Estimated by a model fitted to DFT

Compound; Space group; System; Theory; Result
Sc2O3; -; Br atom at an interstitial site [+1], bixbyite; ML-HSE06; migration barrier 1.67 eV
MgO; Fm-3m; antimony migration by the vacancy mechanism, rock-salt, on Mg's site, paired with a vacancy of Mg, charge +1; ML-r2SCAN; diffusion barrier 3.28 eV
BAs; F-43m; +2 state of interstitial Pd atoms, zinc-blende; estimated r2SCAN; migration enthalpy 1.62 eV
BeO; -; C substituting Be and migrating via a Be vacancy in the 0 charge state, wurtzite; ML-r2SCAN; migration enthalpy 2.56 eV
Al2O3; R-3c; interstitial iron diffusion, corundum, charge 0; estimated r2SCAN; activation energy for migration 2.15 eV
zinc-blende InP; -; Mn_int, q = +1; estimated HSE06; migration barrier 0.64 eV
ZnTe; -; F(i)(+1), zinc-blende; estimated r2SCAN; activation energy for migration 0.99 eV
wurtzite AlN; -; interstitially diffusing As [+1]; ML-predicted r2SCAN; energy barrier for diffusion (excluding formation) 1.33 eV
GeO2; -; interstitial S atoms with charge -2, rutile; ML-estimated r2SCAN; energy barrier for diffusion (excluding formation) 0.74 eV
LaAlO3; R-3c; Br migration by the interstitial mechanism, rhombohedral, charge -1; ML-predicted r2SCAN; long-range migration barrier 1.26 eV
SiC; P63mc; In_Si + V_Si complex in the -1 charge state, 4H; surrogate r2SCAN; hopping barrier for long-range diffusion 4.76 eV
zinc-blende ZnS; -; Li_i, q = +1; ML-predicted r2SCAN; kinetic barrier to long-range diffusion 0.58 eV
β-gallium oxide; C2/m; vanadium interstitial migration, charge state +2; ML-estimated hybrid DFT (HSE06); migration barrier 0.9 eV
HfO2; P21/c; migration of interstitial Pd, monoclinic, charge +3; estimated HSE06; long-range migration barrier 3.41 eV
NiSi; Pnma; C_Si–V_Si complex, orthorhombic; estimated r2SCAN; migration energy 1.28 eV
fluorite CaF2; -; S_F bound to a nearest-neighbour F vacancy [-2]; surrogate r2SCAN; activation energy for migration 3.04 eV
YF3; Pnma; 0 state of Pt on interstitial sites, orthorhombic; surrogate HSE06; migration enthalpy 1.15 eV
CoSi2; Fm-3m; vacancy-mediated carbon diffusion, fluorite-type, on Co's site, paired with a vacancy of Co; ML-estimated r2SCAN; migration barrier 2.76 eV
cuprite Cu2O; -; interstitial In, q = +1; estimated r2SCAN; rate-limiting migration barrier 0.44 eV
CdTe; F-43m; Sn substituting Cd and migrating via a Cd vacancy carrying total charge -2, zinc-blende; estimated r2SCAN; migration barrier 1.61 eV
GaP; -; B_Ga-V_Ga pair [-3], zinc-blende; estimated r2SCAN; long-range migration barrier 2.34 eV
SnO; -; +2 state of interstitial Mg, tetragonal; estimated r2SCAN; activation energy for migration 0.66 eV
rhombohedral LiTaO3; -; Au_i in the +3 charge state; ML-predicted HSE06; hopping barrier for long-range diffusion 2.1 eV
GaN; P63mc; Cl interstitial [+3], wurtzite; ML-estimated r2SCAN; migration barrier 1.5 eV
WSe2; P63/mmc; I_int carrying total charge -1, bulk 2H; ML-predicted r2SCAN; migration energy 1.3 eV
TiO2; -; interstitially diffusing Re, q = +3, anatase; ML-r2SCAN; long-range migration barrier 1.76 eV
C; Fd-3m; Sb migration by the vacancy mechanism, diamond-cubic, on C's site, paired with a vacancy of C, charge 0; ML-r2SCAN; kinetic barrier to long-range diffusion 10.03 eV
bulk 2H-MoS2; -; interstitial Ru atom [+4]; surrogate HSE06; migration enthalpy 1.45 eV
bixbyite In2O3; -; Se_int [0]; surrogate r2SCAN; migration energy 1.2 eV
La2O3; -; diffusing Ta interstitials carrying total charge +2, hexagonal; ML-predicted r2SCAN; kinetic barrier to long-range diffusion 1.56 eV
BN; P63/mmc; -1 state of Cl_N bound to a nearest-neighbour N vacancy, hexagonal; surrogate r2SCAN; migration barrier 5.65 eV
ZrSiO4; I41/amd; +3 state of Bi on interstitial sites, zircon-type; surrogate HSE06; kinetic barrier to long-range diffusion 1.28 eV